Compound & Space group & Method & Longitudinal sound speed [km/s] \\
\hline
Ti2 Y1 Zn9 & R$\bar{3}$m & ML-r2SCAN & 5.25 \\
SrPtCuZn5 & Imm2 & ML-r2SCAN & 3.66 \\
Ga3 Ge3 H6 K1 & P$\bar{1}$ & ML-r2SCAN & 3.31 \\
Ag1 Ga2 Pd4 Zr1 & R$\bar{3}$m & ML-r2SCAN & 4.25 \\
ordered Na$_{0.25}$Li$_{0.75}$In$_{4}$As$_{3}$ & Fm$\bar{3}$m & ML-r2SCAN & 3.69 \\
NdNiZr & Pnma & ML-r2SCAN & 4.00 \\
Co3 O8 Ti1 & P2/m & ML-r2SCAN & 7.22 \\
Cd2 O7 Y2 & C2/m & ML-r2SCAN & 5.49 \\
Au2 Pt1 & P$\bar{3}$m1 & ML-r2SCAN & 3.43 \\
Ba1 La2 Y1 & I4/mmm & ML-r2SCAN & 2.71 \\
Mn1 O7 Sc1 Y3 & P6$_{3}$ & ML-r2SCAN & 6.71 \\
Al2 Mg1 Mn1 Rh2 Ti2 & P4/mbm & ML-r2SCAN & 6.43 \\